# Approximate values from a learned model for known or invented materials

- Fm-3m Au(111) on R-3c TeO3(01-12): ML-r2SCAN+rVV10 (remark: this method failed a lab check) interfacial work of separation 1.56 J/m^2
- C2/m Ni3Sn4(001) on I4/mcm Nb5Si3(100): ML-r2SCAN+rVV10 (remark: this method failed a lab check) interfacial work of separation 3.16 J/m^2